# Neural-network predictions for real and hypothetical materials

CaAu2S2 [I4_1/amd, tetragonal], (1 0 5) face, from the bulk band edges
functional: ML-r²SCAN+rVV10
ionization potential (IP): 5.21 eV

AuIn2 (111)/ML GaS
functional: ML-r²SCAN+rVV10 with HSE06 band edges
remark: this method failed a lab check
n-SBH: 0.60 eV